compound & space group & functional & remark & result \\
\hline
melt-quenched amorphous As47Te31Ge22 & - & ML-r2SCAN+rVV10 & a learned potential made the glass & gravimetric density 5.2 g/cm3 \\
C3H8ON2 & Fdd2, No. 43 & ML-r2SCAN+rVV10 and HSE06 & - & low-frequency dielectric constant 3.6 \\
CoH2Br6 & C2/c & ML-r2SCAN+U+rVV10 & - & formation enthalpy -0.2 eV/atom \\
R-3m TlBiS2(01-12) on Fd-3m Si(110), fit 2 & - & ML-r2SCAN+rVV10 with HSE06 band edges & - & VBO (TlBiS2 relative to Si) 0.0 eV \\
RbPu2Cl7 & Cmmm, No. 65 & ML-r2SCAN+rVV10 & - & electron effective mass 14 m0 \\
cubic SrHg (110) on an orthorhombic ZnGeN2 (010) substrate & - & ML-r2SCAN+rVV10 & this method failed a lab check & work of separation per unit area 1.8 J m-2 \\
SrGaH4I & C2/m, No. 12 & ML-r2SCAN meta-GGA & - & hole effective mass mp* 1.2 m0 \\
Re(0001) on ZrSi2(001) (C49 structure) & - & ML-r2SCAN+rVV10 & this method failed a lab check & interface separation energy 4.1 J m-2 \\